ML estimates for materials that may not exist (not simulated directly).

With ML-r2SCAN, we obtain for ZrBiGa2 [P4/mmm] an elastic stiffness C33 of 118 GPa.
With ML-r2SCAN, we obtain for Cu2Fe3Ga2Li4Sr4 [C2/c, #15] an elastic stiffness C33 of 58 GPa.
With ML-r2SCAN, we obtain for In2NiTi8Sb4 [I-42m, #121] an elastic stiffness C33 of 200 GPa.
Calculations on Rb3La3PuO8 [R-3m] with ML-r²SCAN+U yield an elastic stiffness C33 of 81 GPa.
Calculations on AuCuTe2S2 [P21/m, #11] with ML-r2SCAN yield an elastic stiffness C33 of 78 GPa.
With ML-r2SCAN, we obtain for SnGaZr4C2 [P-6m2, #187] an elastic stiffness C33 of 253 GPa.
With ML-r2SCAN, we obtain for PbRhHfMg [P4mm, #99] an elastic stiffness C33 of 63 GPa.
With ML-r2SCAN, we obtain for YMg12Sc2Al16P2 [P-4m2] an elastic stiffness C33 of 111 GPa.
Calculations on La2BeO4 [I4/mmm] with ML-r2SCAN yield an elastic stiffness C33 of 296 GPa.
Calculations on Zr2Ir3Sb [P-3m1] with ML-r2SCAN yield an elastic stiffness C33 of 255 GPa.
Calculations on Sr6Ge5Al [Cmmm, #65] with ML-r2SCAN yield an elastic stiffness C33 of 73 GPa.
Calculations on CuTa2S6 [C2/m, #12] with ML-r²SCAN+rVV10 yield an elastic stiffness C33 of 141 GPa.